Rough figures, taken from calculations and perturbed at random

cubic ZnTe [F-43m], calcium interstitial migration, zinc-blende, +2 charge state by approximate r²SCAN → three-dimensional migration energy 1.58 eV
trigonal GeO2 [P3121], V_O-mediated Cl_O diffusion, α-quartz, +1 charge state by approximate HSE06 → energy barrier for migration along [0 0 1] 3.79 eV